Estimated by a model fitted to DFT

Fm-3m Ac(111) on Cmmm Nb5B6(010) / surrogate r2SCAN+rVV10 / work per unit area to separate the interface into two free surfaces 2.89 J/m²
Im-3m Mo(100) on Cmcm BaPdS2(110) / surrogate r2SCAN+rVV10 (remark: this method failed a lab check: work of separation) / work per unit area to separate the interface into two free surfaces 2.63 J/m²
Pd2Si (11-21) [P-62m]/Pd3Sn (111) [Pm-3m] stack / surrogate r2SCAN+rVV10 / work per unit area to separate the interface into two free surfaces 2.98 J/m²
CoPt (001) [P4/mmm]/Sr2Ta2O7 (010) [Cmcm] stack / surrogate r2SCAN+rVV10 (remark: this method failed a lab check: work of separation) / work per unit area to separate the interface into two free surfaces 1.07 J/m²
TaB2 (10-12) [P6/mmm]/AgGaTe2 (110) [I-42d] stack / surrogate r2SCAN+rVV10 (remark: this method failed a lab check: work of separation) / work per unit area to separate the interface into two free surfaces 2.05 J/m²
OsB2 (210)/CuZn (110) interface / surrogate r2SCAN+rVV10 (remark: this method has passed no lab check, and failed one on pairs that react) / reversible work per unit area to separate the interface into two free surfaces 2.91 J/m²
TiO2 (101) [I41/amd]/NaN3 (11-20) [R-3m] stack / surrogate r2SCAN+rVV10 / work per unit area to separate the interface into two free surfaces 0.58 J/m²
NaI (100) [Fm-3m]/CaS (100) [Fm-3m] stack / surrogate r2SCAN+rVV10 / work per unit area to separate the interface into two free surfaces 0.26 J/m²
Cmc21 WP2(010) on P63/m Nb3S4(10-10) / surrogate r2SCAN+rVV10 / work per unit area to separate the interface into two free surfaces 1.57 J/m²
YCuS2 (100) [Pnma]/Cu3PSe4 (010) [Pmn21] stack / surrogate r2SCAN+rVV10 / work per unit area to separate the interface into two free surfaces 0.74 J/m²
R-3m Sb(0001) on P63/mmc Ti3Al(0001) / surrogate r2SCAN+rVV10 / work per unit area to separate the interface into two free surfaces 1.83 J/m²
PtGe (001) [Pnma]/LaZn (110) [Pm-3m] stack / surrogate r2SCAN+rVV10 / work per unit area to separate the interface into two free surfaces 2.51 J/m²